Approximate values from a learned model (not calculations)

ML-DFT-PBEsol predicts that tetragonal La2PtGe2 (P42mc, tetragonal) has a N(E_F) of 0.65 per eV per atom. ML-DFT (r2SCAN) predicts that rhombohedral NdSb5O12 (R-3m, rhombohedral) has an IR intensity summed over all modes of 14546 km/mol. ML-DFT (r2SCAN) gives tetragonal LaAs2O4F (P4/mmm, tetragonal) an electron density-of-states effective mass of 0.73 m_e. ML-DFT (r2SCAN) gives orthorhombic YRuAl (Pnma, orthorhombic) an imaginary permittivity ε″ at 633 nm of 25.0.